Learned estimates of DFT results for known or invented materials (not first-principles results).

| Formula | Space group | Functional | Bandgap (r2SCAN, SOC included) [eV] |
|---|---|---|---|
| As26H24V6O8 | P-1 | ML-r2SCAN+SOC | 0.9 |
| SnIrS | P2₁/c, no. 14 | ML-r2SCAN+SOC | 0.6 |
| CuMoO₆Se | P2₁/c, no. 14 | ML-r2SCAN+SOC | 1.4 |
| C₁₀H₂₄Ga₂I₆P₂ | P-1, no. 2 | ML-r2SCAN+SOC | 3.5 |
| Cs2Rb14SrMn7I32 | P21/c | ML-r2SCAN+SOC | 3.1 |
| UMg₂TeO₈ | P2₁/c, no. 14 | ML-r2SCAN+SOC | 2.1 |
| ScKPo₂ | P6₃/mmc, no. 194 | ML-r2SCAN+SOC | 0.2 |
| C₂₄F₂₀N₆O₂ | P-1, no. 2 | ML-r2SCAN+SOC | 1.9 |
| SrTi3Sn3S2F28 | Pbcn | ML-r2SCAN+SOC | 3.1 |
| UCa₂Li₂S₆ | C2/m, no. 12 | ML-r2SCAN+SOC | 1.0 |
| C₆H₂Cl₃I | P2₁/c, no. 14 | ML-r2SCAN+SOC | 3.4 |
| CuBeAlSi2S7 | P31 | ML-r2SCAN+SOC | 2.4 |
| Nb₂AgLaO₇ | I-4m2, no. 119 | ML-r2SCAN+SOC | 1.3 |
| InLiSiTe₂S₂ | P-1, no. 2 | ML-r2SCAN+SOC | 1.8 |
| Al₂Sn₂O₅ | P1, no. 1 | ML-r2SCAN+SOC | 2.4 |
| C₁₃H₉ClN₂O₂ | P2₁, no. 4 | ML-r2SCAN+SOC | 2.7 |
| SnTlPaCs₂Ge₄Te₉ | P1, no. 1 | ML-r2SCAN+SOC | 0.8 |
| C₇H₅NaOS | C2/c, no. 15 | ML-r2SCAN+SOC | 2.7 |
| InCs₃Te₃ | C2/m, no. 12 | ML-r2SCAN+SOC | 2.1 |
| Mo₇Sn₂TaO₂₁ | Fm-3m, no. 225 | ML-r2SCAN+SOC | 0.3 |
| LiTl2PaSe4 | P2/m | ML-r2SCAN+SOC | 0.6 |
| InLi₂CsCl₆ | R3, no. 146 | ML-r2SCAN+SOC | 4.3 |
| Tl₂OHBr | P2₁/m, no. 11 | ML-r2SCAN+SOC | 2.0 |
| WHfIn₂O₈ | Cmmm, no. 65 | ML-r2SCAN+SOC | 2.4 |